Estimated by a model fitted to DFT

crystal; symmetry; system; method; remark; result
cubic Y2O3; -; nearest-neighbor pair of Zn at an Y site and C substituting for O; ML-HSE06; -; binding energy with the Fermi level at the conduction band's bottom -0.5 eV
monoclinic HfO2; P21/c; La occupying one Hf site paired with the N_i defect at nearest-neighbour distance; surrogate HSE06; shallow levels aren't counted; location of ε(+1/0) above the valence band edge 2.13 eV
argutite (GeO2); -; nearest-neighbour configuration of a single W atom replacing Ge and Ge occupying one O site; surrogate HSE06; shallow levels aren't counted; thermodynamic 0/-1 level above the valence band 3.49 eV
wurtzite AlN; -; Ta on Al's site next to Ti on Al's site; ML-estimated HSE06; shallow levels aren't counted; (+3/+2) level measured from the valence band maximum 2.28 eV
wurtzite GaN; -; germanium atom occupying a gallium site next to substitutional potassium on the gallium sublattice; ML-HSE06; shallow levels aren't counted; transition level above valence band (+1/0) 0.75 eV
bulk hexagonal BN; -; complex of carbon replacing a boron atom and a nickel interstitial; ML-HSE06; -; association energy for C_B(0) + Ni_i(0) → C_B–Ni_i(0) 1.02 eV
alpha-CaF2; -; Ti on Ca's site next to interstitial Cr; ML-estimated HSE06; shallow levels aren't counted; +2/+1 level relative to the VBM 5.54 eV
zinc-blende ZnS; F-43m; complex of Sr replacing a Zn atom and an O atom at an interstitial site; ML-predicted HSE06; -; fixed-charge binding energy (q = -2) 0.5 eV
β-Si3N4; P63/m; Sn at a site normally held by Si and Sn occupying one Si site side by side; surrogate HSE06; -; charge-conserving binding energy for Sn_Si(-2) + Sn_Si(-2) → Sn_Si–Sn_Si(-4) -1.24 eV
monoclinic Ga2O3; -; one F atom in place of a host O atom adjacent to the N interstitial; ML-HSE06; shallow levels aren't counted; +1/0 charge-state transition energy above the VBM 1.91 eV
monoclinic ZrO2; -; nearest-neighbour configuration of Al substituting for Zr and In on the Zr sublattice; ML-estimated HSE06; -; binding energy at E_F = the conduction band's bottom 0.02 eV
α-Al2O3; -; La substituting for Al as a nearest neighbour of interstitial Be; ML-estimated HSE06; -; binding energy associated with La_Al(0) + Be_i(0) → La_Al–Be_i(0) 0.36 eV